Estimated by a model fitted to DFT

| crystal | space group | system | method | result |
|---|---|---|---|---|
| CuAu-I ordered In0.5Ga0.5As | P-4m2, #115 | antimony-on-indium substitution next to a silicon-on-gallium substitution, an ordered alloy | ML-estimated HSE06 hybrid DFT | binding energy (positive if they attract) (between neutral defects) -0.46 eV |
| Si | - | substitutional platinum next to a copper interstitial | surrogate HSE06 hybrid DFT | binding energy (positive if they attract) (between neutral defects) 1.04 eV |
| cubic Y2O3 | Ia-3 | Ga on Y's site next to Ga on Y's site | ML-estimated HSE06 hybrid DFT | binding energy (positive if they attract) (Ga_Y(0) + Ga_Y(+1) → Ga_Y–Ga_Y(+1)) 0.61 eV |
| monoclinic ZrO2 | P21/c, #14 | potassium-on-zirconium substitution next to a lanthanum-on-zirconium substitution | surrogate HSE06 hybrid DFT | binding energy (positive if they attract) (K_Zr(+1) + La_Zr(-1) → K_Zr–La_Zr(0)) 0.6 eV |
| monoclinic HfO2 | P21/c | Sn on Hf's site next to interstitial H | ML-predicted HSE06 hybrid DFT | binding energy (positive if they attract) (Fermi level at mid-gap) 0.1 eV |
| C | Fd-3m, #227 | substitutional hydrogen next to a nickel interstitial | ML-predicted HSE06 hybrid DFT | binding energy (positive if they attract) (H_C(-1) + Ni_i(0) → H_C–Ni_i(-1)) 2.69 eV |
| quartz (SiO2) | P3221, #154 | magnesium-on-silicon substitution next to an iron interstitial | ML-predicted HSE06 hybrid DFT | binding energy (positive if they attract) (between neutral defects) 5.4 eV |
| GaAs (gallium arsenide) | - | phosphorus-on-gallium substitution next to a strontium-on-gallium substitution | ML-predicted HSE06 hybrid DFT | binding energy (positive if they attract) (P_Ga(+2) + Sr_Ga(-1) → P_Ga–Sr_Ga(+1)) 0.92 eV |
| wurtzite GaN | P63mc | interstitial Co next to interstitial O | surrogate HSE06 hybrid DFT | binding energy (positive if they attract) (Co_i(+1) + O_i(0) → Co_i–O_i(+1)) 0.9 eV |
| α-Al2O3 | - | nitrogen-on-oxygen substitution next to a nickel interstitial | ML-predicted HSE06 hybrid DFT | binding energy (positive if they attract) (Fermi level at the conduction band's bottom) 0.16 eV |
| 3C-SiC | F-43m, #216 | chlorine-on-carbon substitution next to a hydrogen interstitial | ML-HSE06 hybrid DFT | binding energy (positive if they attract) (Fermi level at the valence band's top) -0.98 eV |
| cubic Sc2O3 | - | niobium-on-scandium substitution next to a phosphorus-on-scandium substitution | ML-predicted HSE06 hybrid DFT | binding energy (positive if they attract) (Nb_Sc(0) + P_Sc(-2) → Nb_Sc–P_Sc(-2)) 1.08 eV |
| hexagonal La2O3 | - | carbon-on-lanthanum substitution next to a cobalt interstitial | ML-predicted HSE06 hybrid DFT | binding energy (positive if they attract) (C_La(-3) + Co_i(0) → C_La–Co_i(-3)) 2.41 eV |
| wurtzite ZnO | P63mc | Zr on Zn's site next to interstitial O | estimated HSE06 hybrid DFT | binding energy (positive if they attract) (Zr_Zn(+2) + O_i(0) + e⁻ → Zr_Zn–O_i(+1)) 0.82 eV |
| wurtzite AlN | P63mc | Na on Al's site next to a vacancy of N | estimated HSE06 hybrid DFT | binding energy (positive if they attract) (between neutral defects) 6.09 eV |
| GaP (gallium phosphide) | - | cadmium-on-gallium substitution next to a chromium interstitial | ML-predicted HSE06 hybrid DFT | binding energy (positive if they attract) (Cd_Ga(-1) + Cr_i(+1) → Cd_Ga–Cr_i(0)) 0.63 eV |
| β-Ga2O3 | - | rhenium-on-gallium substitution next to an yttrium-on-gallium substitution | surrogate HSE06 hybrid DFT | binding energy (positive if they attract) (Re_Ga(+3) + Y_Ga(0) → Re_Ga–Y_Ga(+3)) -0.03 eV |
| h-BN | P63/mmc | Ge on B's site next to a vacancy of N | ML-predicted HSE06 hybrid DFT | binding energy (positive if they attract) (Ge_B(-1) + v_N(0) → Ge_B–v_N(-1)) 4.25 eV |
| 2H-WSe2 | P63/mmc | In on W's site next to interstitial N | ML-predicted HSE06 hybrid DFT | binding energy (positive if they attract) (In_W(-1) + N_i(+2) → In_W–N_i(+1)) 1.34 eV |
| MgO (magnesium oxide) | - | indium-on-magnesium substitution next to an indium-on-magnesium substitution | ML-estimated HSE06 hybrid DFT | binding energy (positive if they attract) (In_Mg(0) + In_Mg(0) → In_Mg–In_Mg(0)) 0.22 eV |
| alpha-quartz GeO2 | P3121, #152 | carbon-on-oxygen substitution next to a lutetium-on-germanium substitution | ML-predicted HSE06 hybrid DFT | binding energy (positive if they attract) (C_O(+2) + Lu_Ge(-1) → C_O–Lu_Ge(+1)) 2.69 eV |
| ordered Hf0.5Zr0.5O2 | Pc, #7 | calcium-on-hafnium substitution next to a lanthanum-on-hafnium substitution, an ordered alloy | estimated HSE06 hybrid DFT | binding energy (positive if they attract) (Ca_Hf(0) + La_Hf(0) → Ca_Hf–La_Hf(0)) 0.62 eV |
| bixbyite In2O3 | - | gallium-on-indium substitution next to a nitrogen interstitial | estimated HSE06 hybrid DFT | binding energy (positive if they attract) (Ga_In(0) + N_i(+1) → Ga_In–N_i(+1)) 0.55 eV |